Estimates, from a fitted model

For each compound: ML-estimated formation enthalpy [eV/atom]; ML-estimated atomic volume Ω [Å³/atom]
Th$_5$Sb$_3$ (thorium antimonide): -0.9 29.7
Th-Ir compound Th$_2$Ir: -0.74 26.9
Rb$_2$NaPuF$_6$ (rubidium sodium plutonium fluoride): -3.5 17.90
PaCl$_3$O: -2.6 25.2